Estimated by a model fitted to DFT

* CuPd(110) in contact with N-terminated antiperovskite-structured Ti3AlN(001): ML-r²SCAN+rVV10 (remark: this method has passed no lab check, and failed one on pairs that react) work of separation W_sep 3.25 J m-2
* RuGa2(010) [Fddd] with a Pa(110) [I4/mmm] overlayer: ML-r²SCAN+rVV10 (remark: this method failed a lab check: work of separation) work of separation W_sep 3.85 J m-2
* CuPd(110) in contact with orthorhombic perovskite-structured SrSnO3(001): ML-r²SCAN+rVV10 (remark: this method failed a lab check: a work of adhesion's change between two substrates) work of separation W_sep 1.51 J m-2
* CaGeN2(100) [I-42d] with an Os(0001) [P63/mmc] overlayer: ML-r²SCAN+rVV10 (remark: this method failed a lab check: work of separation) work of separation W_sep 3.32 J m-2
* P63/mcm Y5Si3(10-10) on Pnma Nb2C(100): ML-r²SCAN+rVV10 work of separation W_sep 3.37 J m-2
* P4/mmm FePt(101) on Fm-3m Co2FeSi(110): ML-r²SCAN+rVV10 work of separation W_sep 4.29 J m-2
* Pm-3m YAg(100) on R-3m RbTbS2(10-14): ML-r²SCAN+rVV10 (remark: this method failed a lab check: work of separation) work of separation W_sep 1.45 J m-2
* R-3c Al2O3(0001) on R-3 ZnPtF6(01-12): ML-r²SCAN+rVV10 work of separation W_sep 0.75 J m-2
* AgCuS(100) [Cmcm] with a Be(10-11) [P63/mmc] overlayer: ML-r²SCAN+rVV10 (remark: this method failed a lab check: work of separation) work of separation W_sep 1.72 J m-2
* Pm-3m Pd3Sn(100) on Cmcm SrSn(111): ML-r²SCAN+rVV10 work of separation W_sep 2.5 J m-2
* Fd-3m YPt2(100) on I41/a CaWO4(001): ML-r²SCAN+rVV10 (remark: this method failed a lab check: work of separation) work of separation W_sep 1.39 J m-2
* PbF2(111) [Fm-3m] with a W2C(101) [Pbcn] overlayer: ML-r²SCAN+rVV10 (remark: this method failed a lab check: work of separation) work of separation W_sep 1.47 J m-2